crystal & space group & system & method & result \\
\hline
Al$_{4}$SrO$_{7}$ & Pmn2$_{1}$ & absolute temperature 300 K & ML-r2SCAN & coherence contribution to lattice thermal conductivity in percent 25 \\
cubic InAs (110)/hexagonal ZnO (10$\bar{1}$0) interface & - & - & ML-r2SCAN+rVV10 & interfacial dipole shift -0.1 eV \\
C$_{8}$H$_{7}$ClFNO & Cc & - & ML-r2SCAN with spin–orbit coupling & spin-orbit-induced spin splitting in the conduction band 0 meV \\
Ta$_{2}$Y$_{5}$O$_{12}$ & Pmn2$_{1}$ & - & ML-r2SCAN+U and HSE06 & peak electromechanical coupling k² of the shear thickness mode 1 % \\
ZnSrS$_{2}$ & C2/c & - & ML-r2SCAN & net spin moment 0.00 μ_B/atom \\
InCoSb2 & Pmn21 & - & ML-r2SCAN & product of electrical resistivity ρ and carrier mean free path λ 42 ×10⁻¹⁶ Ω m² \\
Bi$_{2}$Se$_{2}$S & R$\bar{3}$m & - & ML-r2SCAN+rVV10 & estimated volume deformation potential of the minimum direct band gap 4.6 eV \\
InAu$_{2}$Ca$_{2}$ & P4/mbm & - & ML-r2SCAN & mean atomic volume 24 Å3/atom \\
Sn6O4(BO3)(NO3) & Pmmn & - & ML-r2SCAN+rVV10 shifted to the HSE06 gap & ideal solar conversion efficiency of a 0.5 micron thick PV cell without phonon-assisted absorption 7 % \\
junction between In$_{0.375}$Al$_{0.625}$Sb and GaAs$_{0.5625}$P$_{0.4375}$ on a (001) GaAs substrate & - & - & ML-HSE06 with spin–orbit coupling & estimated band gap E$_{g}$ of In$_{0.375}$Al$_{0.625}$Sb 0.46 eV \\
Nd$_{2}$O$_{2}$Te & P$\bar{3}$m1 & - & ML-r2SCAN & m$_{e}$* (∥ ab) 0.6 m₀ \\
In$_{6}$Co$_{5}$ & Immm & - & ML-r2SCAN & elastic constant C$_{11}$ 175 GPa \\
SrBeCdF6 & P312 & - & ML-r2SCAN+U & F$_{vib}$ including zero-point energy at 50 K 54 meV per atom \\
KSbO$_{2}$ & C2/c & - & ML-r2SCAN shifted to the HSE06 gap & static refractive index n(0) 1.9 \\
Zn$_{5}$Ir$_{4}$ & I4/mmm & - & ML-r2SCAN & negative ratio of transverse to axial strain 0.33 \\
BaHfAs$_{2}$O$_{8}$ & C2/m & (11$\bar{2}$) surface & ML-r2SCAN & scalar surface stress ½ Tr f (positive if tensile) 1.0 N/m \\